film of CuAu3(110) (Pm-3m) on Te(10-10) (P3_121); ML-r²SCAN+rVV10 with HSE06 band edges (remark: this method failed a lab check); electron barrier 0.21 eV
Zr4NbSn4 in #166; ML-r²SCAN; plasma frequency 2.57 eV
amorphous Sn66Hf22Zn12 oxide; ML-r²SCAN+rVV10 (remark: a learned potential made the glass); density 7.16 g/cm³
LiBaFeF6 in #14, at 300 K; ML-r²SCAN+U; isotopically pure lattice thermal conductivity 1.16 W/(m K)
a-Ta0.68Ge0.32O2.34; ML-r²SCAN with HSE06's shift (remark: a learned potential made the glass; this method failed a lab check); estimated Tauc gap 4.88 eV
Ba3Al2Si3O12 in #230; ML-r²SCAN; hole mass 3.7 m_e
CoAl(110) in contact with CuAlO2(01−12); ML-r²SCAN+rVV10 with HSE06 band edges; electron barrier 1.84 eV
a-As25Ge6Sb8Se61; ML-r²SCAN (remark: a learned potential made the glass); static dielectric constant 12.2
Ba6As2N(10-2) surface in #14; ML-r²SCAN; work function 2.29 eV
Ni3Ge4(001) surface in #12; ML-RPBE; adsorption energy of N by RPBE 1.15 eV
HfCoNi2Sb4 in P-3m1; ML-r²SCAN+rVV10; energy of formation -0.30 eV per atom
SrLaSe2 in R-3m; ML-r²SCAN+rVV10; energy of formation -2.32 eV per atom